an ML model of a learned potential predicts that amorphous Sb26Ga7S52Se15 has a density (d) of 4.09 g cm⁻³.
an ML model of a learned potential predicts that melt-quenched amorphous Se–S (22 at.% Se and 78 at.% S) has a density (d) of 2.46 g cm⁻³.
an ML model of a learned potential gives melt-quenched amorphous Si-Y-Al-O-N (cation ratio Si:Y:Al = 57:25:18, N/(N+O) = 0.15) a density (d) of 3.28 g cm⁻³.
an ML model of a learned potential gives melt-quenched amorphous Si–Te–Se (13 at.% Si, 16 at.% Te and 71 at.% Se) a density (d) of 4.05 g cm⁻³.